These calculated values have been blurred a little, so none is exact.

Q: What is the approximate PBE0 complex binding energy ((Sn(Hf)–N(i))^{0} formed from Sn(Hf)^{0} + N(i)^{0}, isolated defects minus complex) for the tin–nitrogen complex (Sn(Hf)–N(i)) in m-HfO2 (remark: N_i can rearrange into a lower defect)? A: 0.83 eV.
Based on approximate PBE0, the complex binding energy ((Al(Ga)–O(i))^{-2} formed from Al(Ga)^{0} + O(i)^{-2}, isolated defects minus complex) for the aluminum–oxygen complex (Al(Ga)–O(i)) in InGaZnO4 (P2/m, No. 10, alloy with ordered site occupancy) is estimated at about 0.45 eV.
For the beryllium–beryllium complex (Be(Al)–Be(Al)) in zinc-blende AlAs (F-43m, No. 216), approximate HSE06 gives the complex binding energy (E_F at the VBM, isolated defects minus complex) as 0.17 eV.
For reference, the approximate PBE0 complex binding energy ((Sc(Hf)–H(i))^{-2} formed from Sc(Hf)^{-1} + H(i)^{-1}, isolated defects minus complex) for the scandium–hydrogen complex (Sc(Hf)–H(i)) in monoclinic HfO2 is about 0.28 eV.
The approximate HSE06 result for the complex binding energy ((Ba(Hf)–Ta(Hf))^{-3} formed from Ba(Hf)^{-2} + Ta(Hf)^{-1}, isolated defects minus complex) of the barium–tantalum complex (Ba(Hf)–Ta(Hf)) in monoclinic HfO2 (P2_1/c, No. 14) is -0.18 eV.
